Q: What does ML-r2SCAN and r2SCAN+rVV10 give for PdV2F12 in P-1, triclinic?
A: The static k value is 5.98.

Task: estimate the ML-r2SCAN result for Ga3Ca2SrSi3N9 in P21, monoclinic.
Answer: static k value 13.5

Task: estimate the ML-r2SCAN and r2SCAN+rVV10 result for RbAcS2 (rubidium actinium sulfide) in R-3m, rhombohedral.
Answer: static k value 10.6

Q: What does ML-r2SCAN give for LiY6Al3Se14 (lithium yttrium aluminum selenide) in P3, trigonal?
A: The static k value is 16.9.

Q: What does ML-r2SCANh give for Be2CO4 in R-3?
A: The static k value is 5.50.

Task: estimate the ML-r2SCAN and r2SCAN+rVV10 result for W4Bi11LuTe4O42 in P1, triclinic.
Answer: static k value 40.4

Q: What does ML-r2SCAN give for AuCu4DyI2O3 in P-1, triclinic?
A: The static k value is 10.9.

Q: What does ML-r2SCAN+U+rVV10, with HSE06's ε∞ give for tin tungstate in C2/c, monoclinic?
A: The static k value is 34.8.

Q: What does ML-r2SCAN and r2SCAN+rVV10 give for Cs2Se in Pnma?
A: The static k value is 8.9.

Task: estimate the ML-r2SCAN and HSE06 result for MgEr2B4O10 in P21/c, monoclinic.
Answer: static k value 10.0

Task: estimate the ML-r2SCAN result for VSrTeO6 in P-31c, trigonal.
Answer: static k value 12.9

Task: estimate the ML-r2SCAN and r2SCAN+rVV10 result for Mg2HgTe3 in Cc.
Answer: static k value 10.4

Q: What does ML-r2SCAN give for CsSi2N3 in Cmc21, orthorhombic?
A: The static k value is 10.5.

Q: What does ML-r2SCAN give for As4Ge3O12 in R-3?
A: The static k value is 8.2.

Q: What does ML-r2SCAN give for SrSe3 (strontium selenide) in Pc, monoclinic?
A: The static k value is 16.2.

Q: What does ML-r2SCANh give for Ca3Cd2O5 (calcium cadmium oxide) in R-3m, rhombohedral?
A: The static k value is 14.8.

Task: estimate the ML-r2SCAN result for Ca3HfO5 (calcium hafnium oxide) in P63/mmc, hexagonal.
Answer: static k value 18.6

Q: What does ML-r2SCAN and r2SCAN+rVV10 give for Ga2GeSe2 in P3m1, trigonal?
A: The static k value is 10.4.

Task: estimate the ML-r2SCAN result for Ba2MgB2O6 in R-3m, rhombohedral.
Answer: static k value 11.8

Task: estimate the ML-r2SCAN result for MgGa4Al7Nb3O24 in Cm.
Answer: static k value 16.2

Q: What does ML-r2SCAN give for beta-AlCaNaF6?
A: The static k value is 5.66.

Task: estimate the ML-r2SCAN+U and HSE06 result for ZnCrF6 (zinc chromium fluoride) in P-1, triclinic.
Answer: static k value 8.0

Q: What does ML-HSE06 give for Sr2V3O8 (strontium vanadium oxide) in C2/m, monoclinic?
A: The static k value is 23.7.

Q: What does ML-r2SCAN give for SrAgSF in P4/nmm?
A: The static k value is 16.9.